According to ML-HSE06 hybrid DFT, Ra2MnNiP2W2O14 (P-1, No. 2) has a high-frequency relative permittivity of 3.43.
At the ML-HSE06 hybrid DFT level, Ba2MnF6 (P-3m1, No. 164) shows a high-frequency relative permittivity of 2.47.
At the ML-HSE06 hybrid DFT level, MgIn2SnO6 (Pna21) shows a high-frequency relative permittivity of 3.82.
According to ML-HSE06 hybrid DFT, Ba5GdAsSeO4 (P2/m) has a high-frequency relative permittivity of 5.14.
At the ML-r2SCAN meta-GGA level, ordered Hg0.5Cd0.5Se (Pna21, No. 33) shows an ion-clamped dielectric constant (r²SCAN) of 9.1.
At the ML-HSE06 hybrid DFT level, Li2SrPa2O7 (Cmcm) shows a high-frequency relative permittivity of 3.72.
According to ML-HSE06 hybrid DFT, ordered Al0.75Ga0.25N (P42/mnm, No. 136) has a high-frequency relative permittivity of 4.33.
According to ML-r2SCAN+U and HSE06, CoCrMoO4 (Imma, No. 74) has a high-frequency relative permittivity of 5.43.
At the ML-HSE06 hybrid DFT level, K2ZrO2(O2) (C2/c, No. 15) shows a high-frequency relative permittivity of 2.75.
According to ML-r2SCAN meta-GGA, Gd(OH)3 (P63/m, No. 176) has a high-frequency relative permittivity of 3.21.
At the ML-r2SCAN meta-GGA level, K2BaCeF8 (I-4m2, No. 119) shows a high-frequency relative permittivity of 2.37.
According to ML-HSE06 hybrid DFT, Rb2Al(SO4)2·2H2O (P-1, No. 2) has a high-frequency relative permittivity of 2.28.